These calculated values have been blurred a little, so none is exact

| Formula | System | Functional | Remark | Result |
|---|---|---|---|---|
| 4H-SiC | Si at a site normally held by C immediately neighbouring a single Sc atom replacing Si | approximate HSE06 | - | ε(+1/0) − E_V 1.14 eV |
| monoclinic HfO2 | vacancy left by a missing Hf atom immediately neighbouring an extra Li atom between lattice sites | approximate HSE06 | the host may rearrange around v_Hf–Li_i(+2); a lower state of v_Hf–Li_i(+2) may be missing; the host may rearrange around v_Hf–Li_i(+1) | thermodynamic +2/+1 level above the valence band 0.15 eV |
| θ-Al2O3 | Mg on Al's site next to Mg on Al's site | approximate HSE06 | - | binding energy associated with Mg_Al(-1) + Mg_Al(-1) → Mg_Al–Mg_Al(-2) -0.44 eV |